Estimated by a model fitted to DFT

With surrogate DFT-HSE06, we obtain for a Be dopant on a Si site paired with an interstitial vanadium atom in 4H-CSi an E_bind (Be_Si[-2] + vanadium_i[+1] ⇌ (Be_Si–vanadium_i)[-1], > 0 is attractive) of 2.42 eV. Calculations on Lu on Hf's site next to interstitial vanadium (V, which isn't a vacancy) in HfO2 in Pca21 with ML-estimated DFT-HSE06 (remark: shallow levels aren't counted) yield a (0/-1) CTL above the VBM of 4.39 eV. With surrogate DFT-HSE06, we obtain for the W_Al-Y_Al associate in θ-Al2O3 (remark: shallow levels aren't counted) a (+2/+1) CTL above the VBM of 2.74 eV. Calculations on the Li_Si-Zr_Si associate in alpha-quartz O2Si in P3_221 with surrogate DFT-HSE06 yield an E_bind (Li_Si[0] + Zr_Si[0] ⇌ (Li_Si–Zr_Si)[0], > 0 is attractive) of 1.69 eV. Calculations on As on N's site next to La on Ga's site in wurtzite GaN in P63mc with estimated DFT-HSE06 (remark: shallow levels aren't counted) yield a (+3/+2) CTL above the VBM of 0.08 eV. Calculations on the Fe_Ti-Si_Sr associate in tetragonal O3SrTi in I4/mcm with ML-predicted DFT-HSE06 yield an E_bind (neutral defects, > 0 is attractive) of 2.37 eV. Calculations on the F_Si-Na_i associate in c-Si with ML-DFT-HSE06 yield an E_bind (neutral defects, > 0 is attractive) of 1.53 eV. With estimated DFT-HSE06, we obtain for the As_O-N_O associate in beta-Ga2O3 in C2/m an E_bind (neutral defects, > 0 is attractive) of 1.49 eV.